These calculated values have been blurred a little, so none is exact

4H-carborundum, complex formed by a Si-site vacancy and a P substitutional on Si; approximate HSE06 (remark: P_Si–v_Si can rearrange into a lower defect); transition level below conduction band (-1/-2) 0.54 eV
rhombohedral LaAlO3 (R-3c), Ca on La's site next to Si on Al's site; approximate HSE06; transition level below conduction band (+1/0) 4.59 eV
2H-tungsten(IV) selenide, W-site vacancy; approximate HSE06 (remark: at or just beyond a band edge in HSE06); transition level below conduction band (+1/0) 1.65 eV
baddeleyite-type hafnium dioxide, complex formed by an O-site vacancy and an Al substitutional on Hf; approximate HSE06; transition level below conduction band (-1/-2) 0.04 eV